Surrogate-model predictions

At the surrogate r2SCAN+rVV10 level, a TaNi2(001)/Na(110) junction shows an interface separation energy of 1.7 J/m².
At the surrogate r2SCAN+rVV10 level, a TaNi3(001)/In2Ge2O7(010) junction (remark: this method failed a lab check: work of separation) shows an interface separation energy of 2.1 J/m².
At the surrogate r2SCAN+rVV10 level, K(110) on LiGaO2(100) (β-NaFeO2 structure) (remark: this method failed a lab check: a work of adhesion's change between two substrates) shows a work of interfacial separation per unit area of 1.1 J/m².
According to surrogate r2SCAN+rVV10, a cubic ZrO2(111)/CrGeTe3(0001) junction has an interface separation energy of 0.3 J/m².